Estimates, from a fitted model

# ML-estimated direct gap E_g^d [electron-volts]
WFeS4, 1.06
BaTmCuSe$_{3}$, 2.18
CdTe3, 1.06
Cu$_{2}$Hg$_{2}$MoO$_{6}$, 1.98
Nb3NdO9, 4.02
Al$_{4}$SiS$_{4}$, 2.76
P$\bar{4}$2$_{1}$m BaO$_{3}$, 4.24
Ge3Na2Si2Se8, 2.22
RbGaP$_{2}$S$_{7}$, 3.40
MgTi$_{4}$Ni$_{3}$O$_{12}$, 3.19
Ba$_{3}$Al$_{2}$Ge$_{4}$O$_{14}$, 5.74
Ge$_{0.4}$Sn$_{0.6}$S, 1.38
C2/m TlBSe2, 1.70
Cs$_{2}$Hf$_{2}$PdC$_{3}$, 2.03
K$_{2}$Mn$_{3}$Se$_{4}$, 2.38
P212121 Cu3BiS2.95Se0.05, 1.20